{"formula": "Ni(HCrO3)2·4H2O", "sg": "C2/c", "xc": "ML-HSE06", "optical dielectric constant": 2.8}
{"formula": "In0.6875Ga0.3125As0.5625P0.4375/Hg0.5625Cd0.4375S0.4375Se0.5625 on GaSb(110)", "xc": "ML-HSE06+SOC", "remark": "this method failed a lab check", "valence band offset Ev(first layer) − Ev(second layer) [eV]": 0.5}
{"formula": "La6Mg2O6Te2Se3", "sg": "Cm", "xc": "ML-r2SCAN", "bulk modulus [GPa]": 69}
{"formula": "film of Fm-3m LaSe(100) on P4_32_12 ZnP2(001)", "xc": "ML-r²SCAN+rVV10", "remark": "this method failed a lab check", "work of interfacial separation [J/m²]": 1.0}
{"formula": "tetragonal DyRu2Si2", "sg": "I4/mmm, No. 139", "xc": "ML-r2SCAN", "electrical resistivity at 300 K [micro-ohm cm]": 15}
{"formula": "Cd4TeSe3", "sg": "Pmm2", "case": "In on Cd's site", "xc": "ML-HSE06", "remark": "further charges may be stable", "trap level Et − Ev (+1/0) [eV]": 1.3}
{"formula": "BaCuGa3", "sg": "Cmcm", "xc": "ML-r2SCAN", "predicted band gap Eg [eV]": 0.0}
{"formula": "orthorhombic BaAcSn9Ge13N31", "sg": "P2_12_12_1, No. 19", "xc": "ML-r2SCAN", "static dielectric constant κ": 15}
{"formula": "TaSe2–monolayer SnO interface", "xc": "ML-r²SCAN+rVV10 with HSE06 band edges", "remark": "this method failed a lab check", "barrier height ΦBn [eV]": 3.1}
{"formula": "bilayer TaTe4Br", "xc": "ML-r²SCAN+rVV10", "remark": "this method failed a lab check", "interlayer separation energy [J/m²]": 0.30}
{"formula": "Ca2Ge5Te8", "sg": "P4/mmm", "xc": "ML-r²SCAN+rVV10", "predicted band gap Eg [eV]": 0.0}
{"formula": "monoclinic BaPd3Te2(001) surface", "sg": "C2/m, No. 12", "xc": "ML-r2SCAN", "work function φ [eV]": 2.1}
{"formula": "amorphous Ba0.6Hf0.4O1.4 on GaN", "xc": "ML-r²SCAN with hybrid band edges", "remark": "a learned potential made the glass; this method failed a lab check", "conduction band offset (insulator minus the semiconductor) [eV]": 1.6}
{"formula": "monoclinic Fr4Cs2In6Si3Se18", "sg": "P2_1/m, No. 11", "xc": "ML-r²SCAN and r²SCAN+rVV10", "static dielectric constant κ": 10}
{"formula": "triclinic TaAl3GaCo2", "sg": "P1, No. 1", "xc": "ML-r2SCAN", "electrical resistivity at 300 K [micro-ohm cm]": 46}
{"formula": "rhombohedral ZrCo6Si6", "sg": "R3, No. 146", "xc": "ML-r2SCAN", "formation energy from the elements [eV/atom]": -0.5}